Learned estimates of DFT results (not simulated directly)

We ran ML-r2SCAN+U on a neutral O vacancy (V$_\text{O}$) in CrZrSbO$_{6}$ (space group P4$_{2}$nm, #102) (O-rich) and found that its energy of formation is 4.41 eV.
When a neutral Te vacancy (V$_\text{Te}$) in MnTiTe$_{4}$ (space group P2/m, #10) (Te-rich) is calculated with ML-r2SCAN meta-GGA, the energy of formation is 1.10 eV.
We ran ML-r2SCAN meta-GGA on a neutral S vacancy (V$_\text{S}$) in K$_{2}$NbMo$_{7}$S$_{16}$ (space group P1, #1) (S-rich) and found that its energy of formation is 2.67 eV.
We ran ML-r2SCAN meta-GGA on a neutral Sc vacancy (V$_\text{Sc}$) in BaSc$_{2}$F$_{8}$ (space group C2/m, #12) (Sc-rich) and found that its energy of formation is 16.49 eV.
We ran ML-r2SCAN meta-GGA on a neutral Ge vacancy (V$_\text{Ge}$) in La$_{2}$CoGe (space group P2$_{1}$/m, #11) (Ge-rich) and found that its energy of formation is 2.60 eV.
When a neutral O vacancy (V$_\text{O}$) in NaCrSi$_{2}$O$_{6}$ (space group P2$_{1}$/c, #14) (O-rich) is calculated with ML-r2SCAN+U, the energy of formation is 5.87 eV.
We ran ML-r2SCAN+rVV10 on a neutral Rb vacancy (V$_\text{Rb}$) in Rb$_{3}$TlCe$_{3}$S$_{8}$ (space group C2/m, #12) (Rb-rich) and found that its energy of formation is 3.71 eV.
When a neutral O vacancy (V$_\text{O}$) in Sr$_{3}$MgNi$_{2}$O$_{8}$ (space group Cmcm, #63) (O-rich) is calculated with ML-r2SCAN+U, the energy of formation is 0.29 eV.
We ran ML-r2SCAN+rVV10 on a neutral Se vacancy (V$_\text{Se}$) in K$_{2}$MgSe$_{3}$ (space group P$\bar{1}$, #2) (Se-rich) and found that its energy of formation is 0.64 eV.
We ran ML-r2SCAN meta-GGA on a neutral Mo vacancy (V$_\text{Mo}$) in Mo$_{3}$Co$_{8}$Cu (space group R3m, #160) (Mo-rich) and found that its energy of formation is 1.81 eV.
We ran ML-r2SCAN meta-GGA on a neutral O vacancy (V$_\text{O}$) in MnCdTi$_{2}$O$_{6}$ (space group R3, #146) (O-rich) and found that its energy of formation is 4.91 eV.
We ran ML-r2SCAN meta-GGA on a neutral Fe vacancy (V$_\text{Fe}$) in Er$_{2}$FePd$_{3}$ (space group P6$_{3}$/mmc, #194) (Fe-rich) and found that its energy of formation is 0.86 eV.
When a neutral As vacancy (V$_\text{As}$) in Sc$_{3}$MgAs (space group Pm$\bar{3}$m, #221) (As-rich) is calculated with ML-r2SCAN meta-GGA, the energy of formation is 4.31 eV.
When a neutral Sc vacancy (V$_\text{Sc}$) in Sc$_{4}$Ag$_{4}$Si$_{2}$S$_{9}$ (space group Pbam, #55) (Sc-rich) is calculated with ML-r2SCAN+rVV10, the energy of formation is 3.93 eV.
When a neutral Pd vacancy (V$_\text{Pd}$) in Pd$_{5}$AgSi (space group P4/mmm, #123) (Pd-rich) is calculated with ML-r2SCAN meta-GGA, the energy of formation is 1.22 eV.
When a neutral Ga vacancy in Sr6GaN5 (space group P63/mcm) (Ga-rich) is calculated with ML-r2SCAN meta-GGA, the energy of formation is 3.86 eV.
When a neutral Ag vacancy in Cs3Rb9Ag6Mo2 (space group Imma) (Ag-rich) is calculated with ML-r2SCAN+rVV10, the energy of formation is 0.31 eV.
When a neutral C vacancy (V$_\text{C}$) in Ta$_{4}$AlPPtC (space group P222, #16) (C-rich) is calculated with ML-r2SCAN meta-GGA, the energy of formation is 2.03 eV.
When a neutral O vacancy (V$_\text{O}$) in SrNdGaO$_{4}$ (space group P2$_{1}$/c, #14) (O-rich) is calculated with ML-r2SCAN meta-GGA, the energy of formation is 4.76 eV.
We ran ML-r2SCAN meta-GGA on a neutral O vacancy (V$_\text{O}$) in Hf$_{3}$GeO$_{8}$ (space group P$\bar{1}$, #2) (O-rich) and found that its energy of formation is 4.20 eV.
We ran ML-r2SCAN meta-GGA on a neutral Pd vacancy in YbPd5As2 (space group Immm) (Pd-rich) and found that its energy of formation is 0.84 eV.
We ran ML-r2SCAN meta-GGA on a neutral Al vacancy (V$_\text{Al}$) in triniobium aluminide (space group P4/mmm, #123) (Al-rich) and found that its energy of formation is 3.23 eV.
When a neutral Ba vacancy (V$_\text{Ba}$) in Ba$_{3}$Sm$_{2}$O$_{6}$ (space group R$\bar{3}$c, #167) (Ba-rich) is calculated with ML-r2SCAN meta-GGA, the energy of formation is 7.63 eV.
We ran ML-r2SCAN meta-GGA on a neutral Ti vacancy in Ho2TiO5 (space group P21/c) (Ti-rich) and found that its energy of formation is 13.64 eV.